According to ML-r²SCAN, Ba2(CN2)Cl2 in C2/m has a Young's modulus E of 37.2 GPa.

According to ML-r²SCAN, SrPtCd2 intermetallic in Cmcm has a Young's modulus E of 60 GPa.

According to ML-r²SCAN, TiNb(PO4)3 in R3c has a Young's modulus E of 115 GPa.

According to ML-r²SCAN+rVV10, CaSn2GeTe4 in P2/m has a Young's modulus E of 71 GPa.

At the ML-r²SCAN+rVV10 level, TlIrBr2Cl4 in R3m shows a Young's modulus E of 21.1 GPa.

At the ML-r²SCAN level, KLiBeS2 (potassium lithium beryllium sulfide) in I-4m2 shows a Young's modulus E of 63 GPa.

According to ML-r²SCAN, Ba8PtAg2Mn intermetallic in P2/m has a Young's modulus E of 18.4 GPa.

According to ML-r²SCAN+rVV10, C16H16NO2Ru in P-1 has a Young's modulus E of 13.1 GPa.

At the ML-r²SCAN level, AgZn3F9 (silver zinc fluoride) in P1 shows a Young's modulus E of 60 GPa.

According to ML-r²SCAN, Ga3Ni2Pt7 intermetallic in R-3m has a Young's modulus E of 204 GPa.

At the ML-r²SCAN level, Ba5Ge2Sb2 in Cmce shows a Young's modulus E of 38.5 GPa.

According to ML-r²SCAN, ZrPd2Sc intermetallic in Cmcm has a Young's modulus E of 99 GPa.

According to ML-r²SCAN, Cu4Au3Ga intermetallic in Immm has a Young's modulus E of 102 GPa.

At the ML-r²SCAN+rVV10 level, Cr3Bi2PCl7O10 in Cmm2 shows a Young's modulus E of 44.5 GPa.

According to ML-r²SCAN, Mg2Cu3Ge (magnesium copper germanide) in P63/mmc has a Young's modulus E of 156 GPa.

According to ML-r²SCAN, SrSi3Ge3 in R-3 has a Young's modulus E of 105 GPa.